{"formula": "hexagonal thallium nickel fluoride TlNiF3", "sg": "P6_3/mmc", "case": "at 300 K", "xc": "ML-r2SCAN+U", "anharmonic phonon line width in % of frequency (heat-capacity-weighted average)": 5.23}
{"formula": "tetragonal magnesium cadmium zinc telluride MgCd2ZnTe4", "sg": "I-4", "xc": "ML-r2SCAN+rVV10 and r2SCAN", "maximum longitudinal piezoelectric strain constant [pC/N]": 2.1}